Learned estimates of DFT results for known or invented materials.

ML-r2SCAN meta-GGA run on (01-12) BaBrH3Sr surface in P3m1, No. 156 finished: ionization potential = 4.49 eV
ML-r2SCAN meta-GGA run on (1 0 0) sodium monophosphide surface in P2_1/c, No. 14 finished: ionization potential = 2.93 eV
ML-r2SCAN meta-GGA run on Sr4MgZnO6 in Imm2, (100) surface finished: ionization potential = 3.80 eV
ML-r2SCAN meta-GGA run on SrTb2O4 in Pnma, (001) surface (remark: 4f levels left out) finished: ionization potential = 5.37 eV
ML-r2SCAN meta-GGA run on (0 1 0) Ge3O8Pb surface in Immm, No. 71 finished: ionization potential = 7.90 eV
ML-r2SCAN meta-GGA run on (1 0 0) molybdenum trisulfide surface in I23, No. 197 finished: ionization potential = 5.41 eV
ML-r2SCAN meta-GGA run on (1 0 1) B2GeTe surface in I-42d, No. 122 finished: ionization potential = 4.63 eV
ML-r2SCAN+rVV10 run on (1 0 0) GeSSe3Zr surface in Cmc2_1, No. 36 finished: ionization potential = 5.56 eV
ML-r2SCAN+rVV10 run on (1 0 0) thallium gallium diselenide surface in I4/mcm, No. 140 finished: ionization potential = 5.86 eV
ML-r2SCAN meta-GGA run on CsRbBa2Co2F12 in P-1, (1-10) surface finished: ionization potential = 6.41 eV
ML-r2SCAN meta-GGA run on Sr3CaNd2MgSn5O18 in P21/m, (10-1) surface (remark: 4f levels left out) finished: ionization potential = 5.47 eV
ML-r2SCAN meta-GGA run on (10-12) Ag2Te3V2 surface in P6_3/mmc, No. 194 finished: ionization potential = 4.66 eV
ML-r2SCAN+rVV10 run on (1 0 0) Ba2Cl7Sc surface in P2_1/c, No. 14 finished: ionization potential = 7.24 eV
ML-r2SCAN meta-GGA run on (0001) Ba4GeS2 surface in R-3m, No. 166 finished: ionization potential = 2.35 eV
ML-r2SCAN meta-GGA run on MgNd2TiO6 in P21/c, (20-1) surface (remark: 4f levels left out) finished: ionization potential = 5.70 eV
ML-r2SCAN meta-GGA run on Cs2HfTe3 in C2/m, (10-1) surface finished: ionization potential = 3.96 eV